Surrogate-model predictions

{"compound": "Ti3AlN(100)/NbRh3(100)", "method": "ML-predicted r²SCAN+rVV10", "work of separation (WoS) [J m⁻²]": 4.58}
{"compound": "NbAs2(20-1)/YB4(001)", "method": "ML-predicted r²SCAN+rVV10", "work of separation (WoS) [J m⁻²]": 2.42}